Properties predicted by machine learning for materials that may not exist (not calculations)

When V₃Te₂Mo₄WSe₈S₆ (space group Imm2, no. 44) is calculated with ML-r2SCAN meta-GGA, the magnetisation is 0.02 T. When MgTaN₂ (space group Cmcm, no. 63) is calculated with ML-r2SCAN meta-GGA, the vibrational free energy (600 K) is -28 meV/atom. We ran ML-r2SCAN+rVV10 on CdP₂C₃ (space group Cc, no. 9) (at 300 K) and found that its lattice thermal conductivity in 100 nm grains is 5 W/(m K). When BaAs₂O₆ (space group P3̄1m, no. 162) is calculated with ML-r2SCAN meta-GGA, the Debye temperature is 463 K. We ran ML-r2SCAN meta-GGA on ScPt5 (space group Cmmm) and found that its lowest plasma frequency is 4.1 eV. When Sc₂RhGe₂ (space group P2/m, no. 10) is calculated with ML-r2SCAN meta-GGA, the reflectance (550 nm) is 47 %. We ran ML-r2SCAN meta-GGA on MnIr2Ga4 (space group R-3m) and found that its log moment slope with log volume is 0.6. We ran ML-r2SCAN meta-GGA on Y₆GaAl₅ (space group Cmmm, no. 65) and found that its interband ε2 (1 eV) is 14. When MgInGa₄ (space group Immm, no. 71) is calculated with ML-r2SCAN meta-GGA, the hydrostatic bulk modulus is 56 GPa. When CaMg₂Te₂O₇ (space group Imm2, no. 44) is calculated with ML-r2SCAN + spin-orbit coupling, the valence spin splitting is 1.7 meV. We ran ML-r2SCAN meta-GGA on Ge4SiO4Se6 (space group I-4) (at 300 K) and found that its lattice thermal conductivity is 0.8 W/(m K). When the point defect V_Se⁰ in CaIrSe₃ (space group C2/c, no. 15) (Se-rich) is calculated with ML-r2SCAN meta-GGA, the unrelaxed formation energy is 2.5 eV. When LiAgO (space group P31m) is calculated with ML-r2SCAN meta-GGA, the electronic polarisability is 5.3 Å³ per formula unit. We ran ML-r2SCAN+rVV10 on Ba3O2At2 (space group C2/m) and found that its hole mass (along c) is 6 m_e. When KErZnTe3 (space group Cmcm) is calculated with ML-r2SCAN+rVV10, the vibrational free energy (1000 K) is -521 meV/atom. When Ti₄YNb₃O₁₂ (space group Fmm2, no. 42) is calculated with ML-r2SCAN meta-GGA, the net magnetic moment is 0.00 μB/atom.